Machine-learning estimates, not calculations

At the surrogate r2SCAN+rVV10 level, NiGe (210) (MnP type) covered by Ba (110) (remark: this method has passed no lab check, and failed one on pairs that react) shows a work of separation of 2.2 J/m².
According to surrogate r2SCAN+rVV10, Ta4AlC3 (0001) on YRh2 (100) has a work of separation of 4.3 J/m².
At the surrogate r2SCAN+rVV10 level, Fm-3m HgPo(100) on Fm-3m ZrN(100) shows a work of separation of 1.8 J/m².
At the surrogate r2SCAN+rVV10 level, PrHg (100) on Cu3TaS4 (100) (remark: this method failed a lab check: work of separation) shows a work of separation of 2.2 J/m².
According to surrogate r2SCAN+rVV10, Ti (0001) on WP2 (021) has a work of separation of 4.4 J/m².
At the surrogate r2SCAN+rVV10 level, I4/mmm TiGa3(101) on P6/mmm ScB2(0001) shows a work of separation of 4.2 J/m².
According to surrogate r2SCAN+rVV10, Ti9Se2 (010) on Lu (0001) has a work of separation of 2.5 J/m².
According to surrogate r2SCAN+rVV10, Ba2Bi2O5 (10-1) on RbErO2 (10-14) has a work of separation of 0.6 J/m².